Surrogate-model predictions

ML-predicted r2SCAN+rVV10 run on gold (111)/Ca2ZnN2 (110) (remark: this method failed a lab check: work of separation) finished: work of separation = 1.3 J/m²
ML-predicted r2SCAN+rVV10 run on YRh2 (100)/tetragonal zirconia (001) (remark: this method failed a lab check: work of separation) finished: work of separation = 2.2 J/m²
ML-predicted r2SCAN+rVV10 run on yttrium tetraboride (001)/VTc (111) finished: work of separation = 5 J/m²
ML-predicted r2SCAN+rVV10 run on yttrium monosilicide (010)/yttrium fluoride (010) (remark: this method failed a lab check: work of separation) finished: work of separation = 0.7 J/m²
ML-predicted r2SCAN+rVV10 run on Pm-3m Cu3Au(100) on P63/mmc Dy(0001) finished: work of separation = 3.2 J/m²
ML-predicted r2SCAN+rVV10 run on iridium (110)/Ni3Sn4 (20-1) finished: work of separation = 4.1 J/m²
ML-predicted r2SCAN+rVV10 run on Fm-3m SrF2(111) on Fm-3m Rb2SnCl6(111) finished: work of separation = 0.3 J/m²
ML-predicted r2SCAN+rVV10 run on YMg (110)/ruthenium ditelluride (100) (remark: this method failed a lab check: work of separation) finished: work of separation = 2.3 J/m²
ML-predicted r2SCAN+rVV10 run on LaPd3 (110)/OsAs2 (101) (remark: this method failed a lab check: work of separation) finished: work of separation = 2.6 J/m²
ML-predicted r2SCAN+rVV10 run on sodium (100)/triiron aluminide (110) finished: work of separation = 1.1 J/m²
ML-predicted r2SCAN+rVV10 run on chromium (110)/gallium antimonide (111)B (remark: this method failed a lab check: work of separation) finished: work of separation = 2.3 J/m²
ML-predicted r2SCAN+rVV10 run on sodium (110)/tantalum hemicarbide (01−12) (anti-CdI2 type) stack (remark: this method has passed no lab check, and failed one on pairs that react) finished: work of separation = 1.4 J/m²
ML-predicted r2SCAN+rVV10 run on SrIn2P2 (0001)/Sr3SiO (100) finished: work of separation = 1.4 J/m²
ML-predicted r2SCAN+rVV10 run on HoHg (111)/zinc telluride (100) (remark: this method failed a lab check: work of separation) finished: work of separation = 1.9 J/m²
ML-predicted r2SCAN+rVV10 run on Pnma Fe3C(110) on Fddd TiSi2(001) finished: work of separation = 4.3 J/m²
ML-predicted r2SCAN+rVV10 run on Pm-3m VIr3(110) on P-6m2 NbN(10-10) finished: work of separation = 3.3 J/m²